Neural-network predictions for real and hypothetical materials (not first-principles results):

Formula, Symmetry, System, Theory, Remark, Result
Ba2Bi2O7, C2/m, (101) surface, ML-r²SCAN, -, ionization potential (IP) 5.74 eV
Sr2MgSi2O7, P-421m, -, ML-PBEsol+U, without LO-TO splitting, ω_max(Γ) 1004 cm-1
Ga5Sc6Si, #65, -, ML-r²SCAN, -, ωp 3.59 eV
K(110) on CaWO4(001) (scheelite structure), -, -, ML-r²SCAN+rVV10, this method failed a lab check, work of separation (WoS) 0.40 J/m2
amorphous Al2O3 with a Ti3Pt metal gate, -, -, ML-r²SCAN, a learned potential made the glass; this method failed a lab check, effective metal work function 3.81 eV
V2CuNa2O7(001), #113, from the bulk band edges, ML-r²SCAN, -, ionization potential (IP) 4.84 eV
Al2CS, #164, silicon-for-carbon substitution (SiC), "an ML model of the study of a defect (r²SCAN+rVV10, against HSE06's band edges)", further charges may be stable, "defect formation energy E_f (EF at midgap, most favorable chemical potentials) 2.04 eV"
HfIr2SnCu, P21/m, (103) surface, ML-r²SCAN, -, work function φ 4.44 eV
Al3IrY3Ge2(10-11), #189, -, ML-r²SCAN, -, work function φ 3.36 eV
trigonal HfS2(0001) on orthorhombic Bi2SiO5(100), -, -, ML-r²SCAN+rVV10, this method failed a lab check, work of interfacial separation 0.35 J/m2
Ta2La2O7Cl2, #84, tantalum-on-chlorine antisite (TaCl), ML-HSE06, further charges may be stable, E(+1/0) - E_VBM 3.87 eV
RhTe2 deposited on GaN(0001), -, -, ML-r²SCAN, -, interface energy per unit area 1.40 J/m2